Ho₂ZrS₅ (space group #76) | ML-r²SCAN | static dielectric constant ε0: 20.0
In₃Ga₄Al₅As₁₂ (space group #82) | ML-r²SCAN | static dielectric constant ε0: 12.5
Ba4Mg(CN2)4F2 (space group P21/c) | ML-r²SCAN | static dielectric constant ε0: 10.8
AsH₂₁C₁₃N (space group #11) | ML-r²SCAN | static dielectric constant ε0: 3.89
Ca₃PbO₅ (space group #140) | ML-r2SCAN0 | static dielectric constant ε0: 18.4
Th₅N₄H₈ (space group #15) | ML-r²SCAN | static dielectric constant ε0: 24.4
Cs2Tl8Al10HfGe9Se40 (space group P-4) | ML-HSE06 | static dielectric constant ε0: 13.9
RbNaO (space group #62) | ML-r²SCAN | static dielectric constant ε0: 11.0